Estimates, from a fitted model

ML-estimated bulk modulus [GPa]
CrCoPd = 170
CaVCu2H7O9 = 61
Nb2S2N = 77
RbF0.25Cl0.75 = 19
Rb3BaMnB2F13 = 34
calcium yttrium palladium oxide Ca2YPd3O7 = 140
NiBi2SO7 = 75
AlClSe = 16
niobium germanide Nb3.59Ge0.41 = 180
SrZnSbF = 52
C0.9975Fe0.0025 = 440
ClLaO2Pb = 58
cesium zinc iron fluoride Cs2ZnFeF6 = 58
CuFe2Se3 = 38
CuH10C2N = 11
Nd3Gd3As2O14 = 130
ZnH2S2 = 22
gold palladium telluride Au0.34Pd0.66Te2 = 60
Na(OsSb3)4 = 110
Li2Sb4O7 (C2/c) = 33
BrO = 9
Ti0.97Ta0.03 = 110
Li2O0.5S0.5 (Fm-3m) = 55
KZn(CO3)(OH) = 39